Estimates, from a fitted model

# ML-estimated static dielectric constant; ML-estimated bulk modulus B [GPa]; ML-estimated band gap [eV]
Pbcn Pd0.25Zr0.25Hf0.25Sn0.225Pt0.025O2: 18.7 191 2.13
Sr2FeC2O7: 8.7 84 3.47
Pr₀.₁Zr₀.₉Br₃.₁ (P6₃/mcm, no. 193): 8.0 15.2 1.01
F: 2.82 4.01 6.13
Be₀.₄₆Mg₀.₅₄O: 8.9 173 8.38
KPH₄O₅: 5.3 26.3 7.08
Ti₀.₂Si₀.₀₅Zr₀.₂₅Hf₀.₂₅Sn₀.₂₅O₂: 25.8 180 3.66
PbTi₀.₂₉Hf₀.₇₁O₃: 158 108 3.68
Rb₀.₉Tl₀.₁Br: 5.8 13.8 5.38
Fe₂V₂PO₁₀: 12.3 92 1.97
FeBr (R-3m, no. 166): 7.6 23.9 2.53
PbZr₀.₃₃Ti₀.₆₇O₃: 256 82 3.75
HoZnO₃: 15.6 161 4.05
Ge5I4: 18.1 19.4 1.38
ReIn₃O₈: 24.4 174 2.60
DyHPt₃S₂O₁₄: 7.6 73 2.58
Ca₂CuSi₂O₇: 9.4 100 3.48
Ba₆Gd₂NiMo₃O₁₉: 19.9 111 2.28
Na2AlH4IO4: 5.7 27.3 5.19
NF₃: 2.95 3.77 9.68
Cu₄InO₅: 11.8 144 1.51
Ca₄MgMoP₂O₁₃: 11.0 87 3.67
KBrCl₂: 6.3 10.9 2.89
Ti₀.₂₅Zr₀.₂₅Hf₀.₂₅Sn₀.₀₅Pt₀.₂O₂: 28.0 180 2.52
Ge₇Li₂O₁₈Pb₂Rb₂: 12.8 60 3.99
Mg₂ZnAs₂: 20.4 55 1.39
BaLi₂Ta₂O₇: 41.0 111 3.82
Sr₂MnZr₂O₇ (P-42₁m, no. 113): 21.7 137 3.44
HfTiS₄: 71 40.6 1.04
Na0.6Ag0.4F: 7.0 55 4.44
Sr2Si2CuO7: 7.9 99 3.25
TbZrTaO₆: 26.6 164 4.30